A machine-learned model estimated all of the following values to approximate the stated functional; they are not calculations or measurements. Some random noise has been added.

The association energy (neutral defects, > 0 is attractive) obtained with ML-estimated HSE for the fluorine-bismuth pair (F_i–Bi_Ge) in Ge is 1.3 eV.
For Si on O's site next to interstitial Mn in rutile SnO2 (P42/mnm), the pair binding energy (neutral defects, positive = bound) expected from ML-estimated HSE is 1.1 eV.
Here the binding energy of the complex (neutral defects, > 0 is attractive) for a complex of a substitutional beryllium atom and a substitutional zirconium atom in diamond cubic silicon is given by ML-estimated HSE as 1.3 eV.
The relaxed film-substrate work of separation that ML-estimated r2SCAN+rVV10 assigns to Ta (110) deposited over S at a dose of 8.5e14 cm^-2 on MgO (001) (remark: this method failed a lab check: a work of adhesion's change between two substrates) is about 0.6 J m⁻².
ML-estimated r2SCAN+rVV10 | Al (111)/Zr-terminated ZrB2 (0001) with 6.6 atoms of O per square nanometre between film and substrate (remark: this method has passed no lab check, and failed one on pairs that react) | relaxed separation work | 1.8 J m⁻²
The table lists the ML-estimated HSE pair binding energy (neutral pair from neutral constituents, positive if bound) for Au on Ge's site next to W on Ge's site in zinc-blende SiGe (F-43m, an ordered alloy) as 0.3 eV.
Using ML-estimated r²SCAN, we find that the minimum segregation energy (interface minus semiconductor interior, at the most favourable site) for an interstitial Ag atom sitting between the Nb3Ge (A15) film and the Si (001) surface (remark: an idealized interface) is about -2.2 eV.
ML-estimated HSE binding energy (positive if they attract) (between neutral defects) for a complex of a bismuth substitutional on oxygen and interstitial iron (Bi_O–Fe_i) in rutile GeO2 (No. 136): 0.6 eV.
Within ML-estimated r²SCAN, the best-site segregation energy for the Ti interstitial at the junction of Lu5Si3 and Si (001) (remark: an idealized interface) comes to -2.49 eV.
Result for Ag (111) in contact with baddeleyite-type HfO2 (111) across an interface containing 6.2 F atoms per square nanometre (remark: this method failed a lab check: a work of adhesion's change between two substrates), ML-estimated r2SCAN+rVV10 level, relaxed separation work: 1.8 J m⁻².
Next is the P$_{Si}$–Li$_{Si}$ center in Si, where ML-estimated HSE puts the association energy for neutral defects (energy cost of separating the pair) at 2.3 eV.
The entry for Ge on Ce's site next to Pt on Ce's site in fluorite CeO2 records the ML-estimated HSE binding energy (positive = bound) for neutral defects as 0.56 eV.
Result for NiAl (110) bonded to MgF2 (100) with 10.0 atoms/nm² of Cl in between (remark: not checked against measurements), ML-estimated r²SCAN level, relaxed work of adhesion: 0.0 J m⁻².
The predicted binding energy (positive if they attract) (between neutral defects) for a pair made of molybdenum in an interstitial position and an aluminum atom occupying a germanium lattice site in tetragonal GeO2, using ML-estimated HSE, is 4.30 eV.
The ML-estimated HSE result for the association energy (neutral pair from neutral constituents, energy cost of separating the pair) of the W–N complex (W_i–N_i) in diamond cubic Si (Fd-3m) is 1.55 eV.
Turning to the chromium-vacancy pair (Crᵢ–v_{Si}) in 3C-SiC (#216), the ML-estimated HSE binding energy (positive if they attract) (between neutral defects) amounts to 9.06 eV.
